# Properties predicted by machine learning for real and hypothetical materials (not first-principles results)

We ran ML-r²SCAN on the Cu host with Au solute at T = 800 K and found that its free energy of segregation to grain boundaries is -0.32 eV.